Rough figures, taken from calculations and perturbed at random.

Method: approximate HSE06; property: segregation energy (from the interior of Al0.5Ga0.5As); structure: the Al0.5Ga0.5As/GaAs(001) heterojunction with an interfacial H interstitial (1.56 × 10¹⁴ atoms per square centimeter); value: about 0.12 eV.
The table lists the approximate HSE06 transition level below conduction band (0/-1) for the N-F pair (N_O–F_O) in ZrHfO4 (Pc, alloy in an ordered configuration) as about 0.3 eV.
When Y3Al deposited on amorphous HfO2 (remark: a learned potential made the glass) is treated with approximate r²SCAN, the unrelaxed work of separation is about 3.4 J/m².
Evaluating the conduction offset (film less substrate) for Y2GeO5 (10-1)/InSb (100) with approximate r2SCAN+rVV10 with HSE06 band edges gives about 1.91 eV.
Approximate r²SCAN transition level above valence band (-1/-2) for the Ga-Al pair (Ga_Si–Al_Si) in Si: 0.50 eV.
For the hole barrier for the amorphous HfTiO4/GaP interface (remark: a learned potential made the glass; this method failed its lab check), the approximate r2SCAN with hybrid band edges value is about 3.02 eV.
